compound, space group, case, theory, remark, result
Ti2Sn9Ge3Se15, "P-3, #147", -, ML-r2SCAN, -, formation energy from the elements -0.5 eV atom⁻¹
interface between Pd (111) and zinc blende-type SiC (110), -, -, ML-r2SCAN+rVV10 with HSE06 band edges, -, electron Schottky barrier 0.9 eV
(021) TmV2C surface, "Cmcm, #63", -, ML-r2SCAN, -, surface energy γ 2.0 J m⁻²
ZnBe3Se4, "Pmn21, #31", "antisite Se on the Zn sublattice (Se_Zn), in the growth that favours it most", ML-r2SCAN+rVV10 with HSE06 band edges, further charges may be stable, formation energy (E_F = E_g/2) 2.2 eV
In0.6875Al0.3125As/In0.25Al0.75As0.875Sb0.125 heterojunction grown on InP(001), -, -, ML-HSE06 + spin-orbit coupling, this method failed a lab check, valence-band edge of In0.6875Al0.3125As above that of In0.25Al0.75As0.875Sb0.125 0.1 eV
Ga/6H-SiC (0001) Schottky contact, -, -, ML-r2SCAN with HSE06 band edges, this method failed a lab check, electron Schottky barrier 1.1 eV
Y6Nb3Ni2BC8, "I4mm, #107", -, ML-r2SCAN, -, room-temperature resistivity 54 micro-ohm cm
PbZrO3/Sr0.5Ca0.5Zr0.75Ti0.25O3 on PbSnO3(001), -, -, an ML model of a dielectric-dependent hybrid + spin-orbit coupling, this method failed a lab check, valence-band edge of PbZrO3 above that of Sr0.5Ca0.5Zr0.75Ti0.25O3 1.2 eV